Q: What does ML-r²SCAN with HSE06 band edges give for germanium on the arsenic site in cubic IrAs₃ (iridium triarsenide) [Im3̄] (in the growth that favours it most) (remark: further charges may be stable)?
A: The defect formation energy with E_F halfway between the VBM and CBM is -0.47 eV.

Q: What does an ML model of the study of a defect (r²SCAN+rVV10, against HSE06's band edges) give for Li on Mg's site in Mg3Se2S [Cc] (remark: further charges may be stable)?
A: The mid-gap defect formation energy in the most favourable chemical-potential limit is 0.33 eV.

Q: What does ML-r²SCAN+rVV10 with HSE06 band edges give for chlorine on the selenium site in orthorhombic CsAs₂Se₃ [Pnma] (in the growth that favours it most) (remark: further charges may be stable)?
A: The defect formation energy with E_F halfway between the VBM and CBM is 0.91 eV.

Q: What does ML-r²SCAN with HSE06 band edges give for nickel on the zinc site in tetragonal Zn₃BeSe₄ [I4̄2m] (in the growth that favours it most) (remark: further charges may be stable)?
A: The defect formation energy with E_F halfway between the VBM and CBM is 0.48 eV.

Task: estimate the ML model of the study of a defect (r²SCAN, against HSE06's band edges) result for interstitial hydrogen in hexagonal GaN (gallium nitride) [P6₃mc] (remark: further charges may be stable).
Answer: mid-gap defect formation energy in the most favourable chemical-potential limit 1.99 eV

Q: What does ML-r²SCAN with HSE06 band edges give for interstitial hydrogen in monoclinic BaY₄Si₅O₁₇ [P2₁/m] (in the growth that favours it most) (remark: further charges may be stable)?
A: The defect formation energy with E_F halfway between the VBM and CBM is 1.16 eV.

Task: estimate the ML-r²SCAN with HSE06 band edges result for the aluminum self-interstitial in triclinic Ba₂AlIn₄O₁₀ [P1] (in the growth that favours it most) (remark: further charges may be stable).
Answer: defect formation energy with E_F halfway between the VBM and CBM 1.11 eV

Task: estimate the ML-r²SCAN with HSE06 band edges result for F on O's site in Al2GeO4F2 [Pnma] (in the growth that favours it most) (remark: further charges may be stable).
Answer: defect formation energy with E_F halfway between the VBM and CBM 0.78 eV

Task: estimate the ML-r²SCAN with HSE06 band edges result for interstitial H in Dy2ZnS4 [Pnma] (in the growth that favours it most) (remark: further charges may be stable).
Answer: defect formation energy with E_F halfway between the VBM and CBM 1.43 eV

Q: What does ML-r²SCAN+rVV10 with HSE06 band edges give for zirconium on the indium site in hexagonal InSb (indium antimonide) [P6₃mc] (in the growth that favours it most) (remark: further charges may be stable)?
A: The defect formation energy with E_F halfway between the VBM and CBM is 1.76 eV.

Task: estimate the ML model of the study of a defect (r²SCAN, against HSE06's band edges) result for interstitial manganese in monoclinic Na₂Ga₂TeSe₃ [C2] (remark: further charges may be stable).
Answer: mid-gap defect formation energy in the most favourable chemical-potential limit 1.23 eV

Q: What does ML-r²SCAN with HSE06 band edges give for the hydrogen vacancy in triclinic C₁₅H₁₃Cl₂NOS [P1̄] (in the growth that favours it most) (remark: further charges may be stable)?
A: The defect formation energy with E_F halfway between the VBM and CBM is 1.52 eV.

Q: What does ML-r²SCAN with HSE06 band edges give for Si on P's site in CdAlPSe [R3m] (in the growth that favours it most) (remark: further charges may be stable)?
A: The defect formation energy with E_F halfway between the VBM and CBM is 1.29 eV.

Q: What does an ML model of the study of a defect (r²SCAN+rVV10, against HSE06's band edges) give for interstitial Pd in Sc2Te3 [Fddd] (remark: further charges may be stable)?
A: The mid-gap defect formation energy in the most favourable chemical-potential limit is 0.78 eV.

Task: estimate the ML-r²SCAN with HSE06 band edges result for the phosphorus self-interstitial in orthorhombic Ba₃AlP₃ [Cmce] (in the growth that favours it most) (remark: further charges may be stable).
Answer: defect formation energy with E_F halfway between the VBM and CBM 1.44 eV

Q: What does ML-r²SCAN with HSE06 band edges give for scandium on the niobium site in monoclinic Nb₂O₅ (niobium pentoxide) [C2/c] (in the growth that favours it most) (remark: further charges may be stable)?
A: The defect formation energy with E_F halfway between the VBM and CBM is 1.37 eV.

Q: What does ML-r²SCAN with HSE06 band edges give for the nitrogen self-interstitial in tetragonal MgBe₂N₂ [I4/mcm] (in the growth that favours it most) (remark: further charges may be stable)?
A: The defect formation energy with E_F halfway between the VBM and CBM is 3.96 eV.

Task: estimate the ML-r²SCAN with HSE06 band edges result for the oxygen self-interstitial in hexagonal La₄Lu₁₆Sn₃O₃₄ [P6₃/mmc] (in the growth that favours it most) (remark: further charges may be stable).
Answer: defect formation energy with E_F halfway between the VBM and CBM 0.06 eV

Q: What does ML-r²SCAN with HSE06 band edges give for nitrogen on the oxygen site in foordite tin niobate (in the growth that favours it most) (remark: further charges may be stable)?
A: The defect formation energy with E_F halfway between the VBM and CBM is 1.72 eV.

Task: estimate the ML model of the study of a defect (r²SCAN, against HSE06's band edges) result for phosphorus on the sulfur site in orthorhombic Cs₂Zn₃Te₂S₂ [Ima2] (remark: further charges may be stable).
Answer: mid-gap defect formation energy in the most favourable chemical-potential limit 0.42 eV

Q: What does ML-r²SCAN+rVV10 with HSE06 band edges give for indium on the mercury site in tetragonal AgHg₂GaS₄ [I4̄2m] (in the growth that favours it most) (remark: further charges may be stable)?
A: The defect formation energy with E_F halfway between the VBM and CBM is -0.31 eV.

Task: estimate the ML-r²SCAN with HSE06 band edges result for interstitial hydrogen in orthorhombic K₂Ge₃As₃ [Pnnm] (in the growth that favours it most) (remark: further charges may be stable).
Answer: defect formation energy with E_F halfway between the VBM and CBM 1.36 eV

Q: What does ML-r²SCAN+rVV10 with HSE06 band edges give for bismuth on the tellurium site in monoclinic Mg₃Te₂Se [Cc] (in the growth that favours it most) (remark: further charges may be stable)?
A: The defect formation energy with E_F halfway between the VBM and CBM is 1.29 eV.

Task: estimate the ML-r²SCAN with HSE06 band edges result for the phosphorus self-interstitial in cubic In₃GaP₄ [P4̄3m] (in the growth that favours it most) (remark: further charges may be stable).
Answer: defect formation energy with E_F halfway between the VBM and CBM 2.71 eV

Task: estimate the ML model of the study of a defect (r²SCAN, against HSE06's band edges) result for interstitial nickel in tetragonal In₂AsP [I4̄2d] (remark: further charges may be stable).
Answer: mid-gap defect formation energy in the most favourable chemical-potential limit 1.77 eV

Task: estimate the ML model of the study of a defect (r²SCAN+rVV10, against HSE06's band edges) result for carbon on the nitrogen site in hexagonal MoSi₂N₄ [P6₃/mmc] (remark: further charges may be stable).
Answer: mid-gap defect formation energy in the most favourable chemical-potential limit 1.36 eV

Task: estimate the ML-r²SCAN with HSE06 band edges result for lithium on the strontium site in orthorhombic Sr₂ScGaS₅ [Cmc2₁] (in the growth that favours it most) (remark: further charges may be stable).
Answer: defect formation energy with E_F halfway between the VBM and CBM 0.48 eV

Q: What does ML-r²SCAN with HSE06 band edges give for the carbon self-interstitial in monoclinic C₁₄H₁₇NO₃ [Cc] (in the growth that favours it most) (remark: further charges may be stable)?
A: The defect formation energy with E_F halfway between the VBM and CBM is 3.20 eV.

Q: What does ML-r²SCAN with HSE06 band edges give for vanadium on the beryllium site in monoclinic MgBe₇O₈ [Cm] (in the growth that favours it most) (remark: further charges may be stable)?
A: The defect formation energy with E_F halfway between the VBM and CBM is 1.98 eV.

Q: What does ML-r²SCAN+rVV10 with HSE06 band edges give for the selenium self-interstitial in cubic SrSe (strontium selenide) [Fm3̄m] (in the growth that favours it most) (remark: further charges may be stable)?
A: The defect formation energy with E_F halfway between the VBM and CBM is 1.87 eV.

Q: What does an ML model of the study of a defect (r²SCAN, against HSE06's band edges, with one trapped carrier's self-interaction removed) give for nitrogen on the oxygen site in rhombohedral CuScO₂ (copper scandium oxide) [R3̄m] (remark: further charges may be stable)?
A: The mid-gap defect formation energy in the most favourable chemical-potential limit is 3.20 eV.

Task: estimate the ML-r²SCAN with HSE06 band edges result for the copper vacancy in tetragonal CaCu₂O₂ [I4₁/amd] (in the growth that favours it most) (remark: further charges may be stable).
Answer: defect formation energy with E_F halfway between the VBM and CBM 0.32 eV